Estimates, from a fitted model

Columns: ML-estimated elastic constant C13 [GPa]; ML-estimated Debye θ [K]; ML-estimated Young modulus [GPa]; ML-estimated bulk modulus [GPa]; ML-estimated formation enthalpy [eV atom⁻¹]
Ni0.94Co0.06 (P6_3/mmc): 140 467 225 192 -0.02
LiAlF4: 54 602 117 77 -3.7
La2VO4(PO4): 77 404 116 108 -3.3
BaIr3: 80 157 121 136 -0.17
Rb2CdP2F14: 10 219 25.1 17.3 -2.9
Bi3Pb (P6_3/mmc): 33 103 30.4 39.5 -0.03
Ge0.04H1.96: 0.60 151 3.28 1.22 0.08
ErVSe4: 25 207 54 50 -1.2
TiH4C2: 22 482 49.7 31.7 -0.23
SrClI: 21 182 34.5 30.7 -2.4
K2Ni7P4O18: 67 525 133 95 -2.0
Cd3Cl13Cs3Fe2: 13 177 24.8 20.9 -1.6
Ca0.982Mn0.018O2H2: 8 408 51 32.8 -2.0
Ti5Si3Sn4O20: 38 416 115 71 -2.8
K3InO3 (P-3c1): 28 284 46.2 43.4 -1.7
GeB2Mo5: 190 484 361 272 -0.36
LuSbO4: 120 407 185 171 -2.7
F4RbY: 30 306 58 48.5 -4.0
RbLi(NH2)2: 9 330 34.1 19.9 -0.40
Ti0.01Zr0.99: 66 282 99 94 -0.06
Mg0.7Co0.3F2: 64 575 128 95 -3.4
Ga0.2In0.8S: 17 215 49.1 35.8 -0.70
Sr(HO)2: 10 337 48.4 31.8 -2.0
BaH2Se2: 13 159 22.4 19.0 -1.0
TiB1.67Cl0.3: 90 901 389 194 -1.1